Machine-learning estimates, not calculations

Crystal & System & Method & Migration barrier [eV] \\
\hline
tetragonal zirconium dioxide & diffusion of interstitial strontium, +2 charge state & ML-estimated r2SCAN & 1.86 \\
ordered zincblende Si$_{0.5}$Ge$_{0.5}$ & diffusion of interstitial cobalt, neutral & surrogate HSE06 & 0.41 \\
wurtzite gallium(III) nitride & diffusion of interstitial zinc, neutral & estimated HSE06 & 0.74 \\
rutile titania & diffusion of interstitial chromium, +6 charge state & ML-estimated HSE06 & 0.9 \\
rocksalt titanium monocarbide & diffusion of carbon-site platinum via carbon vacancies & ML-r2SCAN & 4.92 \\
rocksalt magnesia & diffusion of oxygen-site selenium via oxygen vacancies, +2 charge state & ML-predicted r2SCAN & 2.89 \\
rocksalt titanium mononitride & diffusion of nitrogen-site tin via nitrogen vacancies & ML-r2SCAN & 4.01 \\
ordered crystalline IGZO & diffusion of interstitial platinum, neutral & ML-r2SCAN & 1.26 \\